| Crystal | Symmetry | Case | Functional | Remark | Result |
|---|---|---|---|---|---|
| La₂DyMo₃O₁₂F₃ | P2₁/c | - | ML-r²SCAN | - | electron effective mass 6.4 mₑ |
| MnPt4Cu4 | I4/mmm | (110) surface | ML-r²SCAN | - | specific surface energy 1.86 J/m^2 |
| RbZnMoF₆ | Imma | - | ML-HSE | - | optical permittivity ε_opt 2.21 |
| amorphous Ni42Hf30Ta28 oxide | - | - | ML-r²SCAN | a learned potential made the glass | static dielectric constant 17.2 |